Surrogate-model predictions

According to ML-DFT-HSE06, a pair made of a zinc-on-oxygen antisite and a zirconium atom occupying a gallium lattice site in indium gallium zinc oxide (InGaZnO$_4$) (P2/m, #10) (an ordered alloy) has a pair binding energy (energy released on pairing) for (Zn$_{\mathrm{O}}$-Zr$_{\mathrm{Ga}}$)[-1] formed from Zn$_{\mathrm{O}}$[-2] + Zr$_{\mathrm{Ga}}$[+1] of 1.23 eV. At the ML-predicted DFT-HSE06 level, a pair made of a niobium atom occupying an indium lattice site and a niobium atom occupying an indium lattice site in cubic diindium trioxide shows a pair binding energy (energy released on pairing) for (Nb$_{\mathrm{In}}$-Nb$_{\mathrm{In}}$)[+4] formed from Nb$_{\mathrm{In}}$[+2] + Nb$_{\mathrm{In}}$[+2] of -1.1 eV. At the surrogate DFT-HSE06 level, a pair made of a copper atom occupying a zirconium lattice site and a gallium atom occupying an oxygen lattice site in monoclinic zirconium(IV) oxide (P2$_1$/c, #14) (remark: shallow levels aren't counted) shows a (+3/+4) defect level above the top of the valence band of 1.32 eV. At the ML-DFT-HSE06 level, a pair made of a magnesium atom occupying a hafnium lattice site and an oxygen interstitial in monoclinic hafnium(IV) oxide (P2$_1$/c, #14) (remark: shallow levels aren't counted) shows a (0/+1) defect level above the top of the valence band of 0.83 eV. At the surrogate DFT-HSE06 level, a pair made of a substitutional arsenic atom and the cobalt interstitial in diamond (carbon) (remark: shallow levels aren't counted) shows a (0/+1) defect level above the top of the valence band of 2.9 eV. According to ML-predicted DFT-HSE06, a pair made of a calcium atom occupying an aluminum lattice site and a nitrogen interstitial in wurtzite aluminium nitride has a pair binding energy (energy released on pairing) for neutral pair from neutral constituents of 2.25 eV. At the surrogate DFT-HSE06 level, Br$_{\mathrm{i}}$ migration in tin(IV) oxide (SnO$_2$) (P4$_2$/mnm, #136) (rutile, q = -1) shows a migration barrier of 0.36 eV. According to surrogate DFT-HSE06, B on Si's site next to interstitial Be in 4H-SiC (P63mc) (remark: shallow levels aren't counted) has a (-1/+1) defect level above the top of the valence band of 2.76 eV. According to ML-predicted DFT-HSE06, a pair made of a beryllium atom occupying a gallium lattice site and a sodium atom occupying a gallium lattice site in beta-gallium sesquioxide (C2/m, #12) has a pair binding energy (energy released on pairing) for n-type limit, E$_F$ = E$_c$ of -0.61 eV. According to estimated DFT-HSE06, a pair made of a sulfur atom occupying an oxygen lattice site and a titanium atom occupying a zinc lattice site in wurtzite zinc monoxide has a pair binding energy (energy released on pairing) for p-type limit, E$_F$ = E$_v$ of -0.33 eV. At the ML-predicted DFT-HSE06 level, a pair made of a substitutional magnesium atom and a silicon interstitial in diamond cubic elemental silicon shows a pair binding energy (energy released on pairing) for E$_F$ = E$_v$ + E$_g$/2 of 3.35 eV. At the estimated DFT-HSE06 level, a pair made of a fluorine atom occupying an oxygen lattice site and the potassium interstitial in A-lanthanum sesquioxide (remark: shallow levels aren't counted) shows a (0/+2) defect level above the top of the valence band of 4.76 eV.